A fitted model's guesses for materials that may not exist (not calculations):

| Crystal | Symmetry | Theory | Remark | Result |
|---|---|---|---|---|
| La3Sc3Bi2Te12 | Pnma | ML-r²SCAN+rVV10 | - | formation enthalpy -1.28 eV atom⁻¹ |
| MgSiN2(010) on top of Zr2Si(001), fit 2 | - | ML-r²SCAN+rVV10 | this method failed a lab check | work of separation W_sep 3.23 J m⁻² |